Surrogate-model predictions

When a pair made of a fluorine atom occupying an oxygen lattice site and a boron atom occupying an aluminum lattice site in corundum (Al2O3) is calculated with ML-predicted HSE, the pair binding energy (positive means attraction) for (B_Al-F_O)[−] from B_Al[2−] + F_O[+] is 2.13 eV.
When a pair made of a strontium atom occupying a hafnium lattice site and a boron atom occupying a hafnium lattice site in monoclinic HfO2 [P21/c, #14] is calculated with ML-HSE, the pair binding energy (positive means attraction) for (B_Hf-Sr_Hf)[0] from B_Hf[0] + Sr_Hf[0] is 2 eV.